Approximate values from a learned model for known or invented materials.

According to ML-r2SCAN with HSE06's shift, non-crystalline Hf0.93Al0.07O1.58N0.26 (remark: a learned potential made the glass; this method failed a lab check) has a predicted Tauc bandgap Eg of 4.2 eV.
According to ML-r2SCAN with HSE06's shift, non-crystalline Ta2O5-Nb2O5-MgO (23 mol% MgO and 15.9 mol% Nb2O5, balance Ta2O5) (remark: a learned potential made the glass; this method failed a lab check) has a predicted Tauc bandgap Eg of 4.5 eV.
At the ML-r2SCAN with HSE06's shift level, amorphous Si81Zr13B6 oxide (remark: a learned potential made the glass; this method failed a lab check) shows a predicted Tauc bandgap Eg of 6.2 eV.
According to ML-r2SCAN with HSE06's shift, non-crystalline La2O3-Al2O3 (29 mol% Al2O3, balance La2O3) (remark: a learned potential made the glass; this method failed a lab check) has a predicted Tauc bandgap Eg of 5.3 eV.
According to ML-r2SCAN with HSE06's shift, non-crystalline Nb2O5-ZrO2-Al2O3-SiO2 (27.7 mol% Nb2O5, 21.3 mol% SiO2 and 14.2 mol% Al2O3, balance ZrO2) (remark: a learned potential made the glass; this method failed a lab check) has a predicted Tauc bandgap Eg of 4.4 eV.
According to ML-r2SCAN with HSE06's shift, non-crystalline TeO2-Ta2O5-HfO2-Y2O3 (33.3 mol% HfO2, 17.3 mol% Ta2O5 and 10.9 mol% Y2O3, balance TeO2) (remark: a learned potential made the glass; this method failed a lab check) has a predicted Tauc bandgap Eg of 4.2 eV.
According to ML-r2SCAN with HSE06's shift, non-crystalline La2O3-Sc2O3 (28 mol% Sc2O3, balance La2O3) (remark: a learned potential made the glass; this method failed a lab check) has a predicted Tauc bandgap Eg of 5.0 eV.
According to ML-r2SCAN with HSE06's shift, non-crystalline Nb2O5/Al2O3-doped SiO2 (17.6 mol% Nb2O5 and 3.6 mol% Al2O3) (remark: a learned potential made the glass; this method failed a lab check) has a predicted Tauc bandgap Eg of 4.7 eV.
At the ML-r2SCAN with HSE06's shift level, non-crystalline Si0.51Al0.49O0.88N0.59 (remark: a learned potential made the glass; this method failed a lab check) shows a predicted Tauc bandgap Eg of 5.2 eV.
At the ML-r2SCAN with HSE06's shift level, non-crystalline HfO2-Al2O3-Ta2O5 (27.5 mol% Al2O3 and 13.4 mol% Ta2O5, balance HfO2) (remark: a learned potential made the glass; this method failed a lab check) shows a predicted Tauc bandgap Eg of 5.1 eV.
At the ML-r2SCAN with HSE06's shift level, non-crystalline Si0.66Ca0.34O0.48N0.79 (remark: a learned potential made the glass; this method failed a lab check) shows a predicted Tauc bandgap Eg of 4.7 eV.
According to ML-r2SCAN with HSE06's shift, non-crystalline Se64Te19Al14Si3 (remark: a learned potential made the glass; this method failed a lab check) has a predicted Tauc bandgap Eg of 1.0 eV.